Estimated by a model fitted to DFT

ML-estimated r²SCAN+rVV10 predicts that the SmRh (111) [Pm-3m]/Na (100) [Im-3m] interface has a W_sep of 1.4 J m⁻².

ML-estimated r²SCAN+rVV10 gives Sr (001) deposited on rhombohedral MoB2-structured MoB2 (01−12) (remark: this method has passed no lab check, and failed one on pairs that react) a W_sep of 2 J m⁻².

ML-estimated r²SCAN+rVV10 gives the TbMg (110) [Pm-3m]/LaPt2 (110) [Fd-3m] interface a W_sep of 2.8 J m⁻².

ML-estimated r²SCAN+rVV10 gives the SiTe2 (0001) [P-3m1]/Mo3Si (110) [Pm-3n] interface a W_sep of 3.1 J m⁻².